# Surrogate-model predictions (not calculations)

Calculations on a-S₅₂Te₂₈Sb₂₀ with ML-r²SCAN+rVV10 (remark: a learned potential made the glass) yield a formation energy per atom (E_form) of -0.02 eV/atom.
Calculations on the Rb-Au-Bi compound Rb₅AuBi₂ (R3̄m) with ML-r²SCAN+rVV10 yield an electron band mass of 0.175 m_0.
Calculations on Ca6Mg(CO3)7 (R-3) (at 300 K) with ML-r²SCAN yield a lattice thermal conductivity without isotope scattering of 1.68 W/m·K.
Calculations on BiSc0.75In0.25O3/Sr0.5Pb0.5SnO3 on SrSnO3(001) with an ML model of a dielectric-dependent hybrid+SOC (remark: this method failed a lab check) yield a VBM of BiSc₀.₇₅In₀.₂₅O₃ relative to Sr₀.₅Pb₀.₅SnO₃ of 0.32 eV.